Estimates for ideal, clean interfaces

ML-predicted r2SCAN+rVV10 run on R-3m PtTe(0001) on P-6c2 BaTiSi3O9(0001) (remark: this method failed a lab check: work of separation) finished: separation work = 0.41 J/m²
ML-predicted r2SCAN+rVV10 run on Cmcm CaTi2O4(021) on I4/mmm Ca4P2O(110) (remark: this method failed a lab check: work of separation) finished: separation work = 1.64 J/m²
ML-predicted r2SCAN+rVV10 run on P-421c Pd4S(001) on Ibam V6Si5(010) finished: separation work = 4.59 J/m²
ML-predicted r2SCAN+rVV10 run on C(0001) (graphite type)–Ce(001) interface (remark: this method failed its lab check) finished: ideal work of separation (W_sep) = 0.84 J/m²
ML-predicted r2SCAN+rVV10 run on VRh3(111) (Pm-3m) on PtF4(010) (Fdd2) (remark: this method failed a lab check: work of separation) finished: separation work = 3.37 J/m²
ML-predicted r2SCAN+rVV10 run on Fm-3m Cs2TeBr6(111) on Fm-3m K2PdCl6(111) finished: separation work = 0.22 J/m²
ML-predicted r2SCAN+rVV10 run on Ni3Ge(100) (Pm-3m) on BeS(110) (F-43m) (remark: this method failed a lab check: work of separation) finished: separation work = 2.18 J/m²
ML-predicted r2SCAN+rVV10 run on CuAu3(111) (Pm-3m) on PtSe2(0001) (P-3m1) finished: separation work = 0.95 J/m²
ML-predicted r2SCAN+rVV10 run on Pm-3m RuAl(110) on R-3m Ca2AsI(0001) (remark: this method failed a lab check: work of separation) finished: separation work = 0.57 J/m²
ML-predicted r2SCAN+rVV10 run on ScTe(10-10) (P6_3/mmc) on MnAl(001) (P4/mmm) finished: separation work = 1.09 J/m²
ML-predicted r2SCAN+rVV10 run on ScPd3(110) (Pm-3m) on Ag2F(10-10) (P-3m1) finished: separation work = 2.94 J/m²
ML-predicted r2SCAN+rVV10 run on NbGe2(0001) (P6_222) on In(110) (I4/mmm) finished: separation work = 1.68 J/m²
ML-predicted r2SCAN+rVV10 run on I-42m Cu2CdGeTe4(110) on P-3m1 Li2CeP2(0001) finished: separation work = 0.62 J/m²
ML-predicted r2SCAN+rVV10 run on Fm-3m Pd(110) on Cmcm BaCu4S3(010) (remark: this method failed a lab check: work of separation) finished: separation work = 1.91 J/m²
ML-predicted r2SCAN+rVV10 run on Fd-3m LuIr2(100) on Cmcm ScSi(111) finished: separation work = 3.64 J/m²
ML-predicted r2SCAN+rVV10 run on PaAs(100) (Fm-3m) on AlGaAs2(100) (P-4m2) [zincblende (110)] (remark: this method failed a lab check: work of separation) finished: separation work = 1.12 J/m²